Estimated by a model fitted to DFT

When P63/mmc Ti2AlN(0001) on Fm-3m RbBr(100) is calculated with estimated r2SCAN+rVV10 (remark: this method failed a lab check: work of separation), the work of separation is 0.4 J/m².

When Ce(001) on a B-terminated HfB2(0001) substrate is calculated with estimated r2SCAN+rVV10 (remark: this method has passed no lab check, and failed one on pairs that react), the work of separation is 5.1 J/m².

When Pnna BiTaO4(010) on Pnna BiNbO4(100) is calculated with estimated r2SCAN+rVV10, the work of separation is 0.5 J/m².

We ran estimated r2SCAN+rVV10 on La(001) on a rutile-structured GeO2(101) substrate (remark: this method failed a lab check: a work of adhesion's change between two substrates) and found that its work of separation is 3.8 J/m².

We ran estimated r2SCAN+rVV10 on I4/mmm Pt2Si(112) on Fm-3m Ag(110) and found that its work of separation is 2.5 J/m².

We ran estimated r2SCAN+rVV10 on Pmc21 AlGaN2(010) [wurtzite (10-10)] on R-3m SrNiF6(11-20) and found that its work of separation is 1.1 J/m².

We ran estimated r2SCAN+rVV10 on Na(110) on a TiSi-terminated Ti5Si3(10−11) substrate (remark: this method has passed no lab check, and failed one on pairs that react) and found that its work of separation is 1.2 J/m².

We ran estimated r2SCAN+rVV10 on P4/mmm NbRu(101) on I4_1md NbP(001) and found that its work of separation is 4.4 J/m².

When Al3Sc(111) on an anatase-structured TiO2(001) substrate is calculated with estimated r2SCAN+rVV10 (remark: this method failed a lab check: a work of adhesion's change between two substrates), the work of separation is 1.6 J/m².

When P6/mmm YGa2(0001) on Pm-3n Nb3Te(111) is calculated with estimated r2SCAN+rVV10, the work of separation is 3.5 J/m².

We ran estimated r2SCAN+rVV10 on Fddd TiSi2(111) on Pnma TiB(001) and found that its work of separation is 3.4 J/m².

When Fm-3m TbAs(100) on Fd-3m YRh2(110) is calculated with estimated r2SCAN+rVV10, the work of separation is 2.5 J/m².

We ran estimated r2SCAN+rVV10 on W(110) on YSi(111) (CrB structure) (remark: this method has passed no lab check, and failed one on pairs that react) and found that its work of separation is 3.3 J/m².

We ran estimated r2SCAN+rVV10 on Im-3m W(110) on P2_13 FeSi(100) (remark: this method failed a lab check: work of separation) and found that its work of separation is 5 J/m².

We ran estimated r2SCAN+rVV10 on I4/mmm NbGa3(001) on R-3m LiPb(01-12) and found that its work of separation is 1.6 J/m².

When Ga(010) on NiSi(011) (MnP structure) is calculated with estimated r2SCAN+rVV10 (remark: this method has passed no lab check, and failed one on pairs that react), the work of separation is 2.2 J/m².

We ran estimated r2SCAN+rVV10 on P-31c Ti6O(10-10) on Pm-3m ErMg(100) and found that its work of separation is 2.8 J/m².

We ran estimated r2SCAN+rVV10 on I4_1/amd MoB(001) on P-42_1m BaSe3(001) (remark: this method failed a lab check: work of separation) and found that its work of separation is 1.8 J/m².

We ran estimated r2SCAN+rVV10 on Fm-3m PaN(100) on P4/nmm TaMoN(001) and found that its work of separation is 2.3 J/m².

When P42/mmc PtS(100) on P63/mmc InSe(0001) is calculated with estimated r2SCAN+rVV10, the work of separation is 0.7 J/m².

We ran estimated r2SCAN+rVV10 on P-3m1 Zr5Te6(10-10) on Fm-3m Co2FeSi(111) and found that its work of separation is 2.9 J/m².

We ran estimated r2SCAN+rVV10 on I4/mcm Pt3Ge(112) on Pnma YF3(010) (remark: this method failed a lab check: work of separation) and found that its work of separation is 0.4 J/m².

We ran estimated r2SCAN+rVV10 on P42/n Zr3Ge(100) on Pm-3n Mo3Si(100) and found that its work of separation is 4.1 J/m².

We ran estimated r2SCAN+rVV10 on P2_13 RhSi(111) on Fm-3m Yb(111) and found that its work of separation is 3.6 J/m².

When P63/mmc Ti2GaN(0001) on Fd-3m LiGa(111) is calculated with estimated r2SCAN+rVV10, the work of separation is 2.5 J/m².

When I4_1/amd Mo2N(001) on P6_3/mmc TiSe(10-10) is calculated with estimated r2SCAN+rVV10, the work of separation is 2 J/m².

We ran estimated r2SCAN+rVV10 on I4/mmm In(001) on Fm-3m Cu(110) and found that its work of separation is 2.3 J/m².

We ran estimated r2SCAN+rVV10 on Cmcm Y3Ge4(001) on Cmc2_1 Ge2ON2(100) (remark: this method failed a lab check: work of separation) and found that its work of separation is 3.2 J/m².

We ran estimated r2SCAN+rVV10 on I4/mcm Hf2Ge(211) on P-3m1 Ta2C(0001) and found that its work of separation is 4.6 J/m².

When Pm-3m SrMg(100) on F-43m InSb(100) is calculated with estimated r2SCAN+rVV10 (remark: this method failed a lab check: work of separation), the work of separation is 1.8 J/m².

We ran estimated r2SCAN+rVV10 on I4/mmm NbGa3(101) on Fd-3m Si(100) (remark: this method failed a lab check: work of separation) and found that its work of separation is 2.5 J/m².

When Ibam Ti6Ge5(010) on Fm-3m NiSi2(110) is calculated with estimated r2SCAN+rVV10, the work of separation is 2.5 J/m².